# Surrogate-model predictions for materials that may not exist (not first-principles results)

When cubic sodium sulfide (110) on a cubic silicon(100) substrate, fit 2 is calculated with ML-r2SCAN+rVV10 (remark: this method failed a lab check), the work of separation is 1.02 J/m².